A machine-learned model estimated all of the following values to approximate the stated functional; they are not calculations or measurements. Some random noise has been added.

At the surrogate r2SCAN level, the relaxed work of adhesion for the Ni(001)/β-YF3-type YF3(111) interface with titanium at 13.4 atoms per nm² (remark: not checked against measurements) is 1.3 J m-2.
At the surrogate HSE06 level, the sequential binding energy (energy with which the preformed neutral cluster holds one further neutral interstitial) for an interstitial silver atom attached to a dopant-vacancy complex of composition Bi3V in diamond-cubic Ge (Fd-3m) is about 1.5 eV.
The predicted relaxed work of adhesion for an interface holding phosphorus at 1 monolayer coverage between La(111) and MnP-type PdSi(011) (remark: not checked against measurements), using surrogate r2SCAN, is 1.3 J m-2.
At the surrogate HSE06 level, the E_b for neutral defects (isolated defects minus complex) for Hf on Si's site next to Nb on Zr's site in ZrSiO4 (I41/amd) is 0.5 eV.
The interfacial segregation energy (energy at the preferred interface site, taking the semiconductor interior as zero) for the nitrogen interstitial at the junction of Os (hcp) and Si(111) (remark: an idealized interface), according to surrogate r2SCAN, is -2.4 eV.
Surrogate r2SCAN+rVV10 puts the relaxed separation work for the Ni(111)/Al2O3(100) (β-gallia type) junction incorporating chlorine impurities at 1.0e15 cm⁻² (remark: this method failed a lab check: a work of adhesion's change between two substrates) at 0.3 J m-2.
If surrogate HSE06 is used for the Sb-vacancy pair (Sb_{As}–Vac_{Al}) in aluminium arsenide (AlAs), the resulting pairing energy for neutral defects (energy released on pairing) is about 1.0 eV.
In this work, the complex binding energy (> 0 is attractive) for neutral defects for a Sc–Li defect pair (Sc_Ge–Li_Ge) in zinc-blende SiGe (alloy with ordered site occupancy) at the surrogate HSE06 level is 2.6 eV.
For the interfacial segregation energy of a single sodium interstitial at the interface of SiGe(110) with an overlayer of V5Si3 (remark: an idealized interface), surrogate r2SCAN yields -1.6 eV.
For a substitutional tin atom at the junction of Sn and Ge(111) (remark: an idealized interface), the solute segregation energy (energy with the dopant at its preferred interface site less that with it in the semiconductor) expected from surrogate r2SCAN is about -0.58 eV.
Note on an interstitial aluminum atom complexed with a substitutional sulfur atom (Alᵢ–S_Si) in Si: pair binding energy for neutral pair from neutral constituents (isolated defects minus complex) with surrogate HSE06 is 2.1 eV.
Applied to the Bi_O-Cr_i associate in beta-Ga2O3, surrogate HSE06 gives the association energy for neutral defects (positive = bound) as about 1.58 eV.
If surrogate HSE06 is used for a cluster of two In substituted next to a vacancy in silicon-I with vanadium at an interstitial site attached (remark: all defects neutral), the resulting interstitial-to-cluster binding energy is 2.2 eV.
Surrogate r2SCAN+rVV10 predicts the work of separation (relaxed, with the impurity staying on whichever surface gives the lower energy) for Ga(010) on TiO2(110) (rutile type) with 9.6 atoms/nm² of hydrogen trapped beneath the film (remark: this method failed a lab check: a work of adhesion's change between two substrates) to be 0.51 J m-2.
Applied to the Sn_Ge substitutional defect at the interface of Sb on Ge(110) (remark: an idealized interface), surrogate r2SCAN gives the dopant segregation energy (positive if the dopant prefers the semiconductor interior to every interface site) as -0.21 eV.
For the Pt(001)/monoclinic tungsten trioxide-type WO3(010) boundary decorated with phosphorus impurities at 5.4e14 cm⁻² (remark: not checked against measurements), we find the surrogate r2SCAN relaxed work of separation (impurity left on the energetically preferred surface) to be about 0.2 J m-2.
In this work, the binding energy of the added interstitial for a vacancy whose nearest neighbours include four Zn in Si-I after capturing an extra titanium atom between lattice sites (remark: all defects neutral) at the surrogate HSE06 level is about 1.8 eV.
